However they are worded, all statements below give machine-learned estimates of the named method's results, not calculations or measurements. Some random noise has been added.

Modelling a single N atom replacing O paired with an interstitial Zn atom at nearest-neighbour distance in CeO2 (Fm-3m) with ML-estimated HSE06, one finds that the binding energy (drop in energy from two distant neutral defects to one neutral pair) is about 2.75 eV.
In the ML-estimated HSE06 description of a single H atom replacing O immediately neighbouring the V_Ge defect in rutile GeO2, the binding energy (neutral pair relative to its separate neutral parts, positive if bound) is about 4.5 eV.
The neutral-pair binding energy that ML-estimated HSE06 assigns to the nearest-neighbour pair of interstitial S and Cl occupying one O site in Al2O3 (C2/m) is 2.5 eV.
This section concerns the Si_O substitutional defect next to substitutional Sb on the O site in ZrO2, whose pair binding strength (energy by which the neutral pair lies below its separate neutral constituents) in ML-estimated HSE06 is -0.2 eV.
ML-estimated HSE06 predicts the defect-defect binding energy for the 1NN complex of Cd substituting for Si with Cl substituting for O in Si2N2O (remark: all defects neutral) to be 6.0 eV.
Using ML-estimated HSE06, we find that the defect-defect binding energy for a complex of C at a site normally held by Al and interstitial Au at nearest-neighbour separation in LaAlO3 (remark: all defects neutral) is about 5.3 eV.
Next is the Li_Zr substitutional defect directly beside interstitial vanadium in monoclinic ZrO2, where ML-estimated HSE06 puts the association energy (energy released on pairing, with all species neutral) at 7.8 eV.
Density functional theory with ML-estimated HSE06 puts the pairing energy (isolated neutral defects minus neutral pair, positive if bound) for Ca on the W sublattice paired with the Ca-on-W substitution at nearest-neighbour distance in WSe2 (P63/mmc) at about 0.5 eV.
Question: For the nearest-neighbour configuration of As substituting for O and an extra Nb atom between lattice sites in orthorhombic Si2N2O, what is the neutral binding energy (referenced to the two isolated neutral defects, positive if pairing is favoured) in ML-estimated HSE06? Answer: 4.6 eV.
